Machine-learning estimates, not calculations

NiSi (Pnma), In migration by the vacancy mechanism, orthorhombic, on Ni's site, paired with a vacancy of Ni
functional: ML-predicted r²SCAN
migration barrier: 2.45 eV

bixbyite In<sub>2</sub>O<sub>3</sub>, K<sub>i</sub>–Mg<sub>In</sub>
functional: ML-predicted HSE
binding energy of the complex for Mg<sub>In</sub>[-1] + K<sub>i</sub>[+1] → (Mg<sub>In</sub>–K<sub>i</sub>)[0] (energy cost of separating the pair): 0.69 eV

wurtzite GaN, V<sub>Ga</sub>–Y<sub>Ga</sub>
functional: ML-estimated HSE
binding energy of the complex for Y<sub>Ga</sub>[0] + V<sub>Ga</sub>[-3] → (Y<sub>Ga</sub>–V<sub>Ga</sub>)[-3] (energy cost of separating the pair): 0.57 eV

2H-S<sub>2</sub>W (P6<sub>3</sub>/mmc, #194), C<sub>i</sub>–Ca<sub>W</sub>
functional: ML-HSE
remark: shallow levels aren't counted
(0/-1) charge transition level below the CBM: 0.17 eV

rhombohedral perovskite AlLaO<sub>3</sub>, S<sub>O</sub>–Ga<sub>Al</sub>
functional: ML-HSE
binding energy of the complex for Ga<sub>Al</sub>[0] + S<sub>O</sub>[+6] → (Ga<sub>Al</sub>–S<sub>O</sub>)[+6] (energy cost of separating the pair): 0.27 eV

polar orthorhombic HfO<sub>2</sub>, interstitial Pd (Pd<sub>i</sub>) diffusion, q = 0
functional: ML-estimated r²SCAN
migration barrier: 1.12 eV

ordered Hf<sub>0.5</sub>Zr<sub>0.5</sub>O<sub>2</sub> (Pc, #7), Y<sub>Hf</sub>–W<sub>Zr</sub>, compositionally ordered alloy
functional: ML-predicted HSE
binding energy of the complex for W<sub>Zr</sub>[0] + Y<sub>Hf</sub>[-1] → (W<sub>Zr</sub>–Y<sub>Hf</sub>)[-1] (energy cost of separating the pair): 0.09 eV

beta-Si3N4 (P63/m), interstitial C next to interstitial O
functional: estimated HSE
binding energy of the complex for C<sub>i</sub>[+1] + O<sub>i</sub>[0] → (C<sub>i</sub>–O<sub>i</sub>)[+1] (energy cost of separating the pair): 2.21 eV

fluorite CaF<sub>2</sub>, Ni<sub>Ca</sub>–B<sub>Ca</sub>
functional: ML-HSE
binding energy of the complex for B<sub>Ca</sub>[+2] + Ni<sub>Ca</sub>[+1] → (B<sub>Ca</sub>–Ni<sub>Ca</sub>)[+3] (energy cost of separating the pair): 0.14 eV

rutile GeO<sub>2</sub>, interstitial Pd (Pd<sub>i</sub>) diffusion, q = 0
functional: ML-r²SCAN
migration barrier: 0.41 eV

wurtzite ZnO (P63mc), Hf on Zn's site next to interstitial H
functional: surrogate HSE
remark: shallow levels aren't counted
(+3/+1) charge transition level above the VBM: 2.28 eV

3C-SiC (F-43m), N on Si's site next to Na on Si's site
functional: ML-estimated HSE
binding energy of the complex for N<sub>Si</sub>[+1] + Na<sub>Si</sub>[0] → (N<sub>Si</sub>–Na<sub>Si</sub>)[+1] (energy cost of separating the pair): 1.27 eV

bromellite (BeO), Mg<sub>Be</sub>–Cl<sub>O</sub>
functional: ML-estimated HSE
binding energy of the complex for Fermi level at the valence band maximum (energy cost of separating the pair): 0.26 eV

cubic Y2O3 (Ia-3), Ti on Y's site next to Ti on Y's site
functional: surrogate HSE
binding energy of the complex for neutral pair from neutral constituents (energy cost of separating the pair): 0.4 eV

rhombohedral LiO<sub>3</sub>Ta, interstitial H (H<sub>i</sub>) diffusion, q = -1
functional: ML-estimated r²SCAN
migration barrier: 0.81 eV

α-Al<sub>2</sub>O<sub>3</sub>, Y<sub>Al</sub>–Ta<sub>Al</sub>
functional: surrogate HSE
remark: shallow levels aren't counted
(-2/-3) charge transition level above the VBM: 7.97 eV